Rough figures, taken from calculations and perturbed at random.

The approximate r2SCAN meta-GGA data give the migration barrier (within the (1 0 0) plane) for Pd_i migration in ZrO2 (P21/c, no. 14, monoclinic, q=0) as 2.54 eV.
The approximate r2SCAN meta-GGA functional places the migration barrier (along [0 0 1]) for He migration by the interstitial mechanism in GeO2 (P3121, α-quartz, charge 0) at about 0.1 eV.
Going by approximate HSE06 hybrid DFT, the migration barrier (along [0 1 0]) for B_i migration in Ga2O3 (C2/m, no. 12, β-phase, q=+3) should be about 1.01 eV.
For the migration barrier (in all three dimensions) for Pt_i migration in Ge (Fd-3m, no. 227, diamond-cubic, q=0), the approximate HSE06 hybrid DFT value is 0.43 eV.
Our approximate r2SCAN meta-GGA estimate of the migration barrier (within the (1 0 0) plane) for Au_i migration in ZrO2 (P21/c, no. 14, monoclinic, q=+3) is about 3.42 eV.
In this work, the migration barrier (along [1 0 1]) for W_i migration in ZrO2 (P21/c, no. 14, monoclinic, q=+6) (remark: r2SCAN's barrier changed by -0.81 eV from the smaller supercell to the larger, so it may not be converged in the cell's size; The r2SCAN search in 96 sites also met a path whose top is at only about 2.0 eV) at the approximate r2SCAN meta-GGA level is about 2.33 eV.
Estimated migration barrier (along [0 1 0]) for diffusion of the Y_Al-V_Al complex in Al2O3 (C2/m, no. 12, θ-phase, q=-3) (approximate r2SCAN meta-GGA): about 3.61 eV.
For a system consisting of Zr migration by the interstitial mechanism in BN (P63/mmc, hexagonal, charge +2, unpaired electrons: 2), the approximate r2SCAN meta-GGA migration barrier (within the (0 0 1) plane) is about 0.80 eV.
